Estimates, from a fitted model

# ML-estimated effective electron mass [m₀]
AlGaSb2: 0.102
LiLaTe2: 0.448
Cd2C (Fm-3m, No. 225): 0.105
BrCl3: 2.97
GdO4ScZn: 0.64
Y0.52Sc0.48N: 0.280
Ta0.416Nb0.416O2: 0.91
KHgP: 0.079
In0.1B0.9N: 0.74
Cd1.45Co1.1Ge0.4455Si0.0045O4: 0.423
Ba3N2: 0.378
Zn1.15In1.649Sc0.051Sn0.15O4: 0.239
CsSe: 0.81
CsGdTe2: 0.54
C0.5Sn0.5: 0.186
Ge0.9In0.1As: 0.231